Surrogate-model predictions

At the estimated HSE06 level, substitutional Se on the S sublattice paired with a Se_S substitution in 2H-WS2 shows a binding energy in the neutral charge state of -0.1 eV.
At the surrogate HSE06 level, a Mg atom occupying a Hf site beside a Cd_Hf substitution in polar orthorhombic HfO2 shows a defect-pair binding energy for Cd_Hf(-2) + Mg_Hf(-2) → Cd_Hf–Mg_Hf(-4) of -0.53 eV.
According to ML-predicted HSE06, one Hf atom in place of a host B atom directly beside a single Si atom replacing B in h-BN has a binding energy (positive if they attract) (Hf_B(+1) + Si_B(0) → Hf_B–Si_B(+1)) of 0.6 eV.
At the surrogate HSE06 level, the Zn-on-Al substitution with substitutional Be on the Al site as its nearest neighbour in corundum (Al2O3) shows a binding energy (positive if they attract) (between neutral defects) of 0.56 eV.
At the ML-estimated HSE06 level, the Ge_Zr-Ta_Zr pair in Hf0.5Zr0.5O2 in hafnia's polar orthorhombic form, with Hf and Zr in alternate (001) planes shows a E_B (neutral) of 0.5 eV.
According to ML-predicted HSE06, a Na_i interstitial beside interstitial Be in α-quartz SiO2 has a binding energy associated with Be_i(+2) + Na_i(+1) → Be_i–Na_i(+3) of -1.64 eV.
According to ML-estimated HSE06, a nearest-neighbor pair of an extra, interstitial H atom and an extra, interstitial Co atom in diamond cubic Si (space group Fd-3m) has a binding energy (positive if they attract) (Co_i(+1) + H_i(-1) → Co_i–H_i(0)) of 1.27 eV.
At the surrogate HSE06 level, Zn on the La site beside Hf on the La site in hexagonal La2O3 shows a binding energy, neutral complex from neutral partners of 4.49 eV.
At the surrogate HSE06 level, substitutional Zr on the Ga site directly beside P on the Zn sublattice in crystalline InGaZnO4, with Ga and Zn ordered in rows shows a binding energy (positive if they attract) (P_Zn(+3) + Zr_Ga(+1) → P_Zn–Zr_Ga(+4)) of -0.65 eV.
According to estimated HSE06, the B_In-F_i complex in c-In2O3 has a reaction energy gain for B_In(+1) + F_i(0) → B_In–F_i(+1) of 0.86 eV.
At the surrogate HSE06 level, the Mn_Ga-V_Ga pair in β-Ga2O3 (space group C2/m) shows a binding energy (positive if they attract) (between neutral defects) of 1.1 eV.